Output of a DFT surrogate for real and hypothetical materials (not simulated directly):

ML-r2SCAN+rVV10 run on film of V(110) on rutile-structured ZnF2(110) (remark: this method failed a lab check) finished: ideal work of separation = 1.63 J m-2
ML-r2SCAN+rVV10 run on film of Rh(111) on Mo-terminated rhombohedral MoB2-structured MoB2(0001) (remark: this method failed a lab check) finished: ideal work of separation = 5.74 J m-2
ML-r2SCAN+rVV10 run on film of TiN(001) on Sc-terminated aluminium diboride-structured ScB2(11−21) (remark: this method failed a lab check) finished: ideal work of separation = 1.59 J m-2
ML-r2SCAN+rVV10 run on La(111) on Li3PO4(110) (lithiophosphate structure) (remark: this method failed a lab check) finished: ideal work of separation = 0.66 J m-2
ML-r2SCAN+rVV10 run on Sn(100) on O-ended PtCoO2(01−11) (delafossite structure) (remark: this method failed a lab check) finished: ideal work of separation = 1.77 J m-2
ML-r2SCAN+rVV10 run on TiN(001) on PdCoO2(01−12) (delafossite structure) (remark: this method failed a lab check) finished: ideal work of separation = 2.10 J m-2
ML-r2SCAN+rVV10 run on film of Ru(0001) on calcium hexaboride-structured YB6(111) (remark: this method failed a lab check) finished: ideal work of separation = 3.36 J m-2
ML-r2SCAN+rVV10 run on film of Rh(111) on orthorhombic perovskite-structured CaSnO3(001) (remark: this method failed a lab check) finished: ideal work of separation = 1.93 J m-2
ML-r2SCAN+rVV10 run on film of Nb(110) on C-terminated tungsten carbide-structured MoC(0001) (remark: this method failed a lab check) finished: ideal work of separation = 6.59 J m-2
ML-r2SCAN+rVV10 run on film of TiN(001) on Al-terminated 211 MAX-structured Ti2AlC(0001) (remark: this method failed a lab check) finished: ideal work of separation = 1.45 J m-2
ML-r2SCAN+rVV10 run on film of Nb(110) on rock salt-structured MgO(110) (remark: this method failed a lab check) finished: ideal work of separation = 2.28 J m-2
ML-r2SCAN+rVV10 run on Cu3Au(111) on Y2SiO5(001) (X2 oxyorthosilicate structure) (remark: this method failed a lab check) finished: ideal work of separation = 0.91 J m-2
ML-r2SCAN+rVV10 run on Co(0001) on HfO2(110) (polar orthorhombic hafnia structure) (remark: this method failed a lab check) finished: ideal work of separation = 1.76 J m-2
ML-r2SCAN+rVV10 run on film of Ga(010) on CoO-terminated delafossite-structured PtCoO2(01−11) (remark: this method failed a lab check) finished: ideal work of separation = 2.33 J m-2
ML-r2SCAN+rVV10 run on CuAu(101) on Sc-ended ScB2(0001) (aluminium diboride structure) (remark: this method failed a lab check) finished: ideal work of separation = 3.60 J m-2
ML-r2SCAN+rVV10 run on CuZn(110) on Ta2C(0001) (anti-CdI2 structure) (remark: this method failed a lab check) finished: ideal work of separation = 4.19 J m-2
ML-r2SCAN+rVV10 run on film of Cr(110) on matlockite-structured BiOCl(001) (remark: this method failed a lab check) finished: ideal work of separation = 0.85 J m-2
ML-r2SCAN+rVV10 run on film of Y(0001) on Ti-terminated 211 MAX-structured Ti2AlC(0001) (remark: this method failed a lab check) finished: ideal work of separation = 3.10 J m-2
ML-r2SCAN+rVV10 run on film of Cd(0001) on TiAl-terminated antiperovskite-structured Ti3AlC(001) (remark: this method failed a lab check) finished: ideal work of separation = 1.77 J m-2
ML-r2SCAN+rVV10 run on film of Ir(111) on Ta-terminated CuAl2-structured Ta2B(001) (remark: this method failed a lab check) finished: ideal work of separation = 6.30 J m-2
ML-r2SCAN+rVV10 run on film of Sc(0001) on rock salt-structured LiF(001) (remark: this method failed a lab check) finished: ideal work of separation = 0.40 J m-2
ML-r2SCAN+rVV10 run on film of Cd(0001) on CrB-structured NbB(010) (remark: this method failed a lab check) finished: ideal work of separation = 2.73 J m-2
ML-r2SCAN+rVV10 run on TiAl(101) on YOF(0001) (rhombohedral oxyfluoride structure) (remark: this method failed a lab check) finished: ideal work of separation = 0.54 J m-2
ML-r2SCAN+rVV10 run on film of Mg(0001) on X2 oxyorthosilicate-structured Y2SiO5(001) (remark: this method failed a lab check) finished: ideal work of separation = 0.85 J m-2